Machine-learning estimates, not calculations

Crystal & Method & Remark & Result \\
\hline
LaCu2(10-10) (P6/mmm) grown on SrGa4(103) (I4/mmm) & estimated r²SCAN+rVV10 & - & work of separation per unit area 2.26 J/m^2 \\
CoSn(20-21) (P6/mmm) grown on TmTl(110) (Pm-3m) & estimated r²SCAN+rVV10 & - & work of separation per unit area 2.2 J/m^2 \\
Cu3NbSe4(110) (P-43m) grown on CaSnO3(100) (Pnma) & estimated r²SCAN+rVV10 & - & work of separation per unit area 0.93 J/m^2 \\
Nb5Si3(110) (I4/mcm) grown on RbI(100) (Fm-3m) & estimated r²SCAN+rVV10 & this method failed a lab check: work of separation & work of separation per unit area 0.7 J/m^2 \\
P63/mmc NiAs(10-10) on Cmc21 Sr2Nb2O7(010) & estimated r²SCAN+rVV10 & this method failed a lab check: work of separation & work of separation per unit area 0.31 J/m^2 \\
Mg(0001) on top of YAlO3(100) & estimated r²SCAN+rVV10 & this method failed a lab check: a work of adhesion's change between two substrates & interface separation energy 1.04 J/m^2 \\
Co(0001) (P6_3/mmc) grown on ZrPtGe(001) (Pnma) & estimated r²SCAN+rVV10 & - & work of separation per unit area 3.5 J/m^2 \\
C2/m TiO(201) on Im-3m Mo(110) & estimated r²SCAN+rVV10 & - & work of separation per unit area 3.3 J/m^2 \\
WN(10-10) (P-6m2) grown on SrMg(110) (Pm-3m) & estimated r²SCAN+rVV10 & - & work of separation per unit area 2.09 J/m^2 \\
SnO2(110) (P4_2/mnm) grown on Ag2GeS3(110) (Cmc2_1) & estimated r²SCAN+rVV10 & - & work of separation per unit area 1.03 J/m^2 \\
HfO2(110) (Pca2_1) grown on PbSb2O6(10-11) (P-31m) & estimated r²SCAN+rVV10 & - & work of separation per unit area 1.77 J/m^2 \\
NiMnSb(100) (F-43m) grown on Nb4N5(001) (I4/m) & estimated r²SCAN+rVV10 & - & work of separation per unit area 2.47 J/m^2 \\
Y2C3(100) (I-43d) grown on TiAlN2(110) (P4/mmm) [rock salt (100)] & estimated r²SCAN+rVV10 & - & work of separation per unit area 1.38 J/m^2 \\
TiGe2(010) (Fddd) grown on TiB2(0001) (P6/mmm) & estimated r²SCAN+rVV10 & - & work of separation per unit area 4.46 J/m^2 \\
LaOBr(001) (P4/nmm) grown on Ba2PCl(10-14) (R-3m) & estimated r²SCAN+rVV10 & - & work of separation per unit area 0.34 J/m^2 \\
HoAs(100) (Fm-3m) grown on MgS(100) (Fm-3m) & estimated r²SCAN+rVV10 & this method failed a lab check: work of separation & work of separation per unit area 0.55 J/m^2 \\
Ti2C(100) (Fd-3m) grown on PrMg(100) (Pm-3m) & estimated r²SCAN+rVV10 & - & work of separation per unit area 2.06 J/m^2 \\
TmTl(100) (Pm-3m) grown on TiRu(111) (Pm-3m) & estimated r²SCAN+rVV10 & - & work of separation per unit area 3.78 J/m^2 \\
Fm-3m ScB12(110) on Fd-3m ZrMo2(110) & estimated r²SCAN+rVV10 & - & work of separation per unit area 6.02 J/m^2 \\
NiAl(110) (Pm-3m) grown on ZrIr3(111) (Pm-3m) & estimated r²SCAN+rVV10 & - & work of separation per unit area 4.09 J/m^2 \\
Ti2C(111) (Fd-3m) grown on Pb3O4(110) (Pbam) & estimated r²SCAN+rVV10 & this method failed a lab check: work of separation & work of separation per unit area 5.38 J/m^2 \\
Cr3C2(100) (Pnma) grown on Ca(110) (Fm-3m) & estimated r²SCAN+rVV10 & - & work of separation per unit area 2.18 J/m^2 \\
Pd2Si(0001) (P-62m) grown on Er(0001) (P6_3/mmc) & estimated r²SCAN+rVV10 & - & work of separation per unit area 3.89 J/m^2 \\
PrMg(100) (Pm-3m) grown on TaIr3(111) (Pm-3m) & estimated r²SCAN+rVV10 & - & work of separation per unit area 3.49 J/m^2 \\
Y(0001) on Sr-ended SrHfO3(010) (orthorhombic perovskite structure) & estimated r²SCAN+rVV10 & this method failed a lab check: a work of adhesion's change between two substrates & interface separation energy 1.54 J/m^2 \\
MnPt(101) (P4/mmm) grown on LuPd(110) (Pm-3m) & estimated r²SCAN+rVV10 & - & work of separation per unit area 3.03 J/m^2 \\
PtAl(110) (P2_13) grown on MgCu2(100) (Fd-3m) & estimated r²SCAN+rVV10 & - & work of separation per unit area 2.91 J/m^2 \\
Ta2GaC(0001) (P6_3/mmc) grown on AgCl(100) (Fm-3m) & estimated r²SCAN+rVV10 & this method failed a lab check: work of separation & work of separation per unit area 2.42 J/m^2 \\
Cr3Si(110) (Pm-3n) grown on ZrTe(10-11) (P-6m2) & estimated r²SCAN+rVV10 & - & work of separation per unit area 3.5 J/m^2 \\
La2BiO2(103) (I4/mmm) grown on Nd(0001) (P6_3/mmc) & estimated r²SCAN+rVV10 & - & work of separation per unit area 1.58 J/m^2 \\
AgMg(110) on IrO2(110) (rutile structure) & estimated r²SCAN+rVV10 & this method has passed no lab check, and failed one on pairs that react & interface separation energy 3.11 J/m^2 \\
Y2C(0001) (R-3m) grown on MnPt(101) (P4/mmm) & estimated r²SCAN+rVV10 & - & work of separation per unit area 3.01 J/m^2 \\